Surrogate-model predictions

We ran ML-HSE06 on a complex of substitutional arsenic on the carbon sublattice and rhenium replacing a carbon atom in cubic diamond (C) and found that its binding energy of the 0 complex is 2.77 eV.
When a nearest-neighbor pair of a Sn atom occupying a Ga site and Ca at a Ga site in β-Ga2O3 in C2/m is calculated with ML-HSE06 (remark: shallow levels aren't counted), the +1/0 ionization level above the VBM is 0.48 eV.
When B substituting for In next to Na substituting for In in bixbyite In2O3 in Ia-3 is calculated with ML-predicted HSE06, the binding energy (positive if they attract) (Fermi level at the conduction band's bottom) is 0.39 eV.
We ran ML-HSE06 on one W atom in place of a host Y atom in the first coordination shell of the Be_Y substitutional defect in bixbyite Y2O3 and found that its complex binding energy, Be_Y(-1) + W_Y(+1) → Be_Y–W_Y(0) is 0.79 eV.
When C occupying one O site immediately neighbouring one K atom in an interstitial position in monoclinic HfO2 is calculated with estimated HSE06, the pair binding energy (C_O(+4) + K_i(+1) → C_O–K_i(+5)) is -0.43 eV.
When P_int, q = +3 in YOF (rhombohedral) is calculated with estimated HSE06, the energy barrier for diffusion (excluding formation) is 1.54 eV.
When Se on interstitial sites, q = +1 in silicon is calculated with ML-r2SCAN, the rate-limiting migration barrier is 1.61 eV.
We ran ML-HSE06 on Co(i) carrying total charge +3 in SiC (3C) and found that its energy barrier for diffusion (excluding formation) is 3.54 eV.